Estimates for ideal, clean interfaces

| Crystal | Theory | Remark | Result |
|---|---|---|---|
| P63/mmc Hf(0001) on P63/mmc Sr(0001) | ML-estimated r²SCAN+rVV10 | - | work per unit area to separate the interface into two free surfaces 1.8 J m-2 |
| Bi4Se3(0001)/Gd2BiO2(101) | ML-estimated r²SCAN+rVV10 | - | work per unit area to separate the interface into two free surfaces 0.56 J m-2 |
| SiS2(110)/K3OI(100) | ML-estimated r²SCAN+rVV10 | - | work per unit area to separate the interface into two free surfaces 0.44 J m-2 |
| Pr2O2S(01-11)/BiAlO3(11-20) | ML-estimated r²SCAN+rVV10 | - | work per unit area to separate the interface into two free surfaces 1.34 J m-2 |
| Au(100)/SrHfO3(101) | ML-estimated r²SCAN+rVV10 | this method failed a lab check: work of separation | work per unit area to separate the interface into two free surfaces 1.15 J m-2 |
| LiI(100)/SrCaGe(001) | ML-estimated r²SCAN+rVV10 | - | work per unit area to separate the interface into two free surfaces 0.62 J m-2 |
| V3Sb(111)/LaPd3(111) | ML-estimated r²SCAN+rVV10 | - | work per unit area to separate the interface into two free surfaces 2.83 J m-2 |
| Fm-3m Al(100) on P63/mmc Mo2GaC(10-10) | ML-estimated r²SCAN+rVV10 | - | work per unit area to separate the interface into two free surfaces 2.13 J m-2 |
| TbZn(110)/TiW(110) [bcc (110)] | ML-estimated r²SCAN+rVV10 | - | work per unit area to separate the interface into two free surfaces 3.21 J m-2 |
| PtSi(101)/Zr(10-10) | ML-estimated r²SCAN+rVV10 | - | work per unit area to separate the interface into two free surfaces 4.06 J m-2 |
| ScB2(10−11) (aluminium diboride structure) with a Hf(0001) overlayer | ML-estimated r²SCAN+rVV10 | this method has passed no lab check, and failed one on pairs that react | reversible work per unit area to separate the interface into two free surfaces 3.4 J m-2 |
| YSe(100)/Y3Ge4(001) | ML-estimated r²SCAN+rVV10 | - | work per unit area to separate the interface into two free surfaces 1.19 J m-2 |
| Y2C(0001)/SnF3(100) | ML-estimated r²SCAN+rVV10 | this method failed a lab check: work of separation | work per unit area to separate the interface into two free surfaces 4.34 J m-2 |
| Pd7Se4(100)/CdP2(100) | ML-estimated r²SCAN+rVV10 | this method failed a lab check: work of separation | work per unit area to separate the interface into two free surfaces 1.62 J m-2 |
| R-3m Bi(01-12) on P-4m2 Ga2AsP(100) [zincblende (110)] | ML-estimated r²SCAN+rVV10 | this method failed a lab check: work of separation | work per unit area to separate the interface into two free surfaces 0.7 J m-2 |
| R-3m RbNdSe2(10-14) on F-43m BP(110) | ML-estimated r²SCAN+rVV10 | - | work per unit area to separate the interface into two free surfaces 0.7 J m-2 |
| Zr5Te6(10-10)/PdTe2(0001) | ML-estimated r²SCAN+rVV10 | - | work per unit area to separate the interface into two free surfaces 0.8 J m-2 |
| Nb3Te(110)/Ir3Ge7(110) | ML-estimated r²SCAN+rVV10 | - | work per unit area to separate the interface into two free surfaces 4.29 J m-2 |
| Al(111)/NdHg(111) | ML-estimated r²SCAN+rVV10 | - | work per unit area to separate the interface into two free surfaces 1.99 J m-2 |
| NiGe(011) (MnP structure) with a Ru(0001) overlayer | ML-estimated r²SCAN+rVV10 | this method has passed no lab check, and failed one on pairs that react | reversible work per unit area to separate the interface into two free surfaces 3.21 J m-2 |
| Pb(001) on Sn-ended Ti2SnC(0001) (211 MAX structure) | ML-estimated r²SCAN+rVV10 | this method has passed no lab check, and failed one on pairs that react | reversible work per unit area to separate the interface into two free surfaces 1.1 J m-2 |
| Ta2C(10-10)/Cu2ZnSiS4(010) | ML-estimated r²SCAN+rVV10 | this method failed a lab check: work of separation | work per unit area to separate the interface into two free surfaces 2.24 J m-2 |
| Nb3B2(110)/MoP(0001) | ML-estimated r²SCAN+rVV10 | - | work per unit area to separate the interface into two free surfaces 5.63 J m-2 |
| Pmmn Cu3Al(100) on Pnma Nb2C(100) | ML-estimated r²SCAN+rVV10 | - | work per unit area to separate the interface into two free surfaces 3.21 J m-2 |